# Learned estimates of DFT results for known or invented materials (not simulated directly)

When an Ir<sub>3</sub>Sn gate electrode on a-Al<sub>2</sub>O<sub>3</sub>, with 2 interfacial O atoms per nm² is calculated with ML-r2SCAN (remark: a learned potential made the glass), the unrelaxed work of separation is 1.5 J/m².

We ran ML-r2SCAN on a crystalline Cr<sub>3</sub>Hf gate electrode on a-HfSiO<sub>4</sub>, with 2 interfacial O atoms per nm² (remark: a learned potential made the glass) and found that its unrelaxed work of separation is 2.5 J/m².

When a crystalline YC gate electrode on a-ZrO<sub>2</sub> is calculated with ML-r2SCAN (remark: a learned potential made the glass), the unrelaxed work of separation is 4.0 J/m².

When crystalline HfZrC2 on amorphous Al2O3 with 4.5 O/nm² between them is calculated with ML-r2SCAN (remark: a learned potential made the glass), the unrelaxed work of separation is 2.7 J/m².

When a largely disordered IrMo gate electrode on a-Al<sub>2</sub>O<sub>3</sub>, with 2 interfacial O atoms per nm² is calculated with ML-r2SCAN (remark: a learned potential made the glass), the unrelaxed work of separation is 2.4 J/m².

When a Co<sub>3</sub>Au gate electrode on a-Al<sub>2</sub>O<sub>3</sub>, with 2 interfacial O atoms per nm² is calculated with ML-r2SCAN (remark: a learned potential made the glass), the unrelaxed work of separation is 1.5 J/m².

We ran ML-r2SCAN on a crystalline Sn<sub>3</sub>Al gate electrode on a-Al<sub>2</sub>O<sub>3</sub>, with 7 interfacial O atoms per nm² (remark: a learned potential made the glass) and found that its unrelaxed work of separation is 2.7 J/m².

When a crystalline MoWC<sub>2</sub> gate electrode on a-ZrO<sub>2</sub> is calculated with ML-r2SCAN (remark: a learned potential made the glass), the unrelaxed work of separation is 1.5 J/m².

We ran ML-r2SCAN on a V<sub>3</sub>W gate electrode on a-Al<sub>2</sub>O<sub>3</sub> (remark: a learned potential made the glass) and found that its unrelaxed work of separation is 3.0 J/m².

We ran ML-r2SCAN on a Ca<sub>3</sub>Pt gate electrode on a-ZrO<sub>2</sub>, with 2 interfacial O atoms per nm² (remark: a learned potential made the glass) and found that its unrelaxed work of separation is 3.2 J/m².

We ran ML-r2SCAN on crystalline Hf3WN4 on amorphous SiO2 (remark: a learned potential made the glass) and found that its unrelaxed work of separation is 0.6 J/m².

We ran ML-r2SCAN on an Ir<sub>3</sub>Pd gate electrode on a-SiO<sub>2</sub> (remark: a learned potential made the glass) and found that its unrelaxed work of separation is 0.5 J/m².

We ran ML-r2SCAN on largely disordered LaSr on amorphous Al2O3 with 2 O/nm² between them (remark: a learned potential made the glass) and found that its unrelaxed work of separation is 3.4 J/m².

When a Hf<sub>3</sub>W gate electrode on a-Al<sub>2</sub>O<sub>3</sub> is calculated with ML-r2SCAN (remark: a learned potential made the glass), the unrelaxed work of separation is 3.8 J/m².

When a Pb<sub>3</sub>W gate electrode on a-Al<sub>2</sub>O<sub>3</sub> is calculated with ML-r2SCAN (remark: a learned potential made the glass), the unrelaxed work of separation is 0.3 J/m².

When a crystalline IrPd gate electrode on a-ZrO<sub>2</sub>, with 7 interfacial O atoms per nm² is calculated with ML-r2SCAN (remark: a learned potential made the glass), the unrelaxed work of separation is 1.8 J/m².

When a SbSc gate electrode on a-Al<sub>2</sub>O<sub>3</sub> is calculated with ML-r2SCAN (remark: a learned potential made the glass), the unrelaxed work of separation is 1.6 J/m².

We ran ML-r2SCAN on largely disordered TcTi on amorphous Al2O3 (remark: a learned potential made the glass) and found that its unrelaxed work of separation is 3.7 J/m².

We ran ML-r2SCAN on a LuTc gate electrode on a-ZrO<sub>2</sub> (remark: a learned potential made the glass) and found that its unrelaxed work of separation is 4.1 J/m².

When a crystalline LaHf gate electrode on a-HfSiO<sub>4</sub> is calculated with ML-r2SCAN (remark: a learned potential made the glass), the unrelaxed work of separation is 2.9 J/m².

When Al3Tc on amorphous Al2O3 is calculated with ML-r2SCAN (remark: a learned potential made the glass), the unrelaxed work of separation is 1.6 J/m².

We ran ML-r2SCAN on crystalline W3HfC4 on amorphous HfO2 (remark: a learned potential made the glass) and found that its unrelaxed work of separation is 2.0 J/m².

We ran ML-r2SCAN on a HfV gate electrode on a-SiO<sub>2</sub> (remark: a learned potential made the glass) and found that its unrelaxed work of separation is 3.0 J/m².

When Ru3Al on amorphous SiO2 is calculated with ML-r2SCAN (remark: a learned potential made the glass), the unrelaxed work of separation is 1.0 J/m².

When Rh3Au on amorphous HfO2 with 7 O/nm² between them is calculated with ML-r2SCAN (remark: a learned potential made the glass), the unrelaxed work of separation is 2.0 J/m².

When largely disordered PtCa on amorphous HfO2 is calculated with ML-r2SCAN (remark: a learned potential made the glass), the unrelaxed work of separation is 3.4 J/m².

We ran ML-r2SCAN on a crystalline BiZrC<sub>2</sub> gate electrode on a-HfO<sub>2</sub> (remark: a learned potential made the glass) and found that its unrelaxed work of separation is 1.4 J/m².

We ran ML-r2SCAN on a Co<sub>3</sub>Mo gate electrode on a-HfO<sub>2</sub>, with 7 interfacial O atoms per nm² (remark: a learned potential made the glass) and found that its unrelaxed work of separation is 2.6 J/m².

When an YNb gate electrode on a-ZrO<sub>2</sub> is calculated with ML-r2SCAN (remark: a learned potential made the glass), the unrelaxed work of separation is 4.1 J/m².

We ran ML-r2SCAN on a largely disordered Nb<sub>3</sub>Hf gate electrode on a-Al<sub>2</sub>O<sub>3</sub> (remark: a learned potential made the glass) and found that its unrelaxed work of separation is 3.6 J/m².

We ran ML-r2SCAN on a crystalline Mo<sub>3</sub>VN<sub>4</sub> gate electrode on a-ZrO<sub>2</sub> (remark: a learned potential made the glass) and found that its unrelaxed work of separation is 2.1 J/m².

We ran ML-r2SCAN on a Ti<sub>3</sub>Cd gate electrode on a-HfO<sub>2</sub>, with 2 interfacial O atoms per nm² (remark: a learned potential made the glass) and found that its unrelaxed work of separation is 3.5 J/m².